Estimates, from a fitted model

The ML-estimated volume per atom of Na2MgF4 equals 11.93 Å³.